La2CuIn8 (P4/mmm)
functional: ML-DFT-r2SCAN
shear modulus G: 28.5 GPa

matlockite-structured LaOBr(001) covered by CuZn(110)
functional: ML-r²SCAN+rVV10 with HSE06 band edges
n-type barrier height: 1.93 eV

FeO7ScSn2 (P-1, no. 2)
functional: ML-DFT-r2SCAN
direction-averaged coefficient of linear thermal expansion (CLTE) at 300 K: 5.4 ppm/°C

LaPt5–GaP(110) interface
functional: ML-r²SCAN with HSE06 band edges
remark: this method failed a lab check
n-type barrier height: 1.34 eV